Machine-learning estimates, not calculations

According to surrogate HSE06, Ta_i diffusion in hexagonal silicon nitride (space group P63/m, No. 176) (β-phase, q=+1) has a migration barrier of 0.98 eV. According to surrogate r2SCAN, Te_i diffusion in monoclinic aluminum oxide (space group C2/m, No. 12) (θ-phase, q=+6) has a migration barrier of 3.04 eV. According to ML-estimated r2SCAN, migration of the Ti_Zn–V_Zn pair in cubic zinc telluride (space group F-43m, No. 216) (zinc-blende, q=0) has a migration barrier of 1.41 eV. According to ML-estimated r2SCAN, As migration by the interstitial mechanism in BeO (space group P63mc) (wurtzite, charge -1) has a migration barrier of 1.25 eV. According to ML-estimated HSE06, Ta_i diffusion in rhombohedral LAO (space group R-3c, No. 167) (rhombohedral, q=+3) has a migration barrier of 2.74 eV. According to estimated HSE06, As migration by the interstitial mechanism in GaP (space group F-43m) (zinc-blende, charge 0) has a migration barrier of 0.65 eV. According to estimated r2SCAN, migration of the Sc_Ti–V_Ti pair in cubic titanium nitride (space group Fm-3m, No. 225) (rock-salt) has a migration barrier of 3.82 eV. At the ML-estimated HSE06 level, Nb_i diffusion in tetragonal ordered In0.5Ga0.5As (space group P-4m2, No. 115) (ordered zinc-blende, q=+1) shows a migration barrier of 0.95 eV. At the surrogate r2SCAN level, Mn migration by the interstitial mechanism in HfO2 (space group Pca21) (polar orthorhombic, charge +1) shows a migration barrier of 2.38 eV. According to surrogate HSE06, Au_i diffusion in trigonal lanthana (space group P-3m1, No. 164) (hexagonal, q=+3) has a migration barrier of 1.37 eV. According to ML-estimated r2SCAN, Zr_i diffusion in cubic boron arsenide (space group F-43m, No. 216) (zinc-blende, q=+2) has a migration barrier of 2.52 eV. At the surrogate HSE06 level, migration of the Ca_Si–V_Si pair in hexagonal silicon carbide (space group P63mc, No. 186) (4H, q=+2) shows a migration barrier of 5.15 eV. According to ML-predicted r2SCAN, La_i diffusion in hexagonal boron nitride (space group P63/mmc, No. 194) (hexagonal, q=+3) has a migration barrier of 0.81 eV. At the ML-predicted HSE06 level, S_i diffusion in cubic aluminum arsenide (space group F-43m, No. 216) (zinc-blende, q=+2) shows a migration barrier of 1.32 eV. At the ML-HSE06 level, migration of the La_Mg–V_Mg pair in cubic magnesium oxide (space group Fm-3m, No. 225) (rock-salt, q=-1) shows a migration barrier of 2.9 eV. At the ML-r2SCAN level, B migration by the interstitial mechanism in Y2O3 (space group Ia-3) (bixbyite, charge +1) shows a migration barrier of 1.8 eV. According to estimated r2SCAN, Mo_i diffusion in trigonal germania (space group P3121, No. 152) (α-quartz, q=+2) has a migration barrier of 1.34 eV. According to ML-predicted r2SCAN, Sn migration by the interstitial mechanism in GaSb (space group F-43m) (zinc-blende, charge -2) has a migration barrier of 1.12 eV. According to ML-estimated r2SCAN, Ga migration by the vacancy mechanism in YF3 (space group Pnma) (orthorhombic, on F's site, paired with a vacancy of F, charge -1) has a migration barrier of 1.8 eV. At the ML-estimated HSE06 level, Ni_i diffusion in cubic ordered Si0.5Ge0.5 (space group F-43m, No. 216) (ordered zinc-blende, q=0) shows a migration barrier of 0.4 eV. According to ML-predicted HSE06, H migration by the interstitial mechanism in MoS2 (space group P63/mmc) (bulk 2H, charge -1) has a migration barrier of 0.79 eV. According to ML-predicted r2SCAN, Zr migration by the vacancy mechanism in ZnSe (space group F-43m) (zinc-blende, on Zn's site, paired with a vacancy of Zn, charge -2) has a migration barrier of 1.66 eV. According to estimated r2SCAN, migration of the Mn_In–V_In pair in cubic indium(III) oxide (space group Ia-3, No. 206) (bixbyite, q=-3) has a migration barrier of 2.09 eV. At the estimated HSE06 level, Mo_i diffusion in tetragonal tin dioxide (space group P42/mnm, No. 136) (rutile, q=+4) shows a migration barrier of 1.68 eV. According to estimated r2SCAN, Mn migration by the interstitial mechanism in ZrO2 (space group P42/nmc) (tetragonal, charge +3) has a migration barrier of 2.07 eV. According to ML-estimated r2SCAN, Nb_i diffusion in cubic calcium fluoride (space group Fm-3m, No. 225) (fluorite-type, q=+2) has a migration barrier of 2.3 eV. According to ML-HSE06, migration of the Ba_Ge–V_Ge pair in cubic germanium (space group Fd-3m, No. 227) (diamond-cubic, q=+2) has a migration barrier of 2.52 eV. According to ML-estimated r2SCAN, I migration by the vacancy mechanism in Ti (space group P63/mmc) (hcp, on Ti's site, paired with a vacancy of Ti) has a migration barrier of 0.92 eV. According to ML-estimated r2SCAN, migration of the Pd_Si–V_Si pair in cubic silicon (space group Fd-3m, No. 227) (diamond-cubic, q=0) has a migration barrier of 1.26 eV. According to estimated HSE06, P migration by the interstitial mechanism in WS2 (space group P63/mmc) (bulk 2H, charge -1) has a migration barrier of 1.04 eV. According to estimated r2SCAN, Ti_i diffusion in rhombohedral yttrium oxyfluoride (space group R-3m, No. 166) (rhombohedral, q=+1) has a migration barrier of 1.99 eV. According to ML-r2SCAN, migration of the Be_Ti–V_Ti pair in tetragonal titanium dioxide (space group P42/mnm, No. 136) (rutile, q=-6) has a migration barrier of 1.48 eV.